Ti3Re electrode on amorphous Al2O3, with 4.5 O/nm² at the interface by ML-r²SCAN (remark: a learned potential made the glass) → unrelaxed work of adhesion 3.0 J/m^2
AlRe on amorphous Al2O3 with 4.5 O/nm² between them by ML-r²SCAN (remark: a learned potential made the glass) → unrelaxed work of adhesion 2.6 J/m^2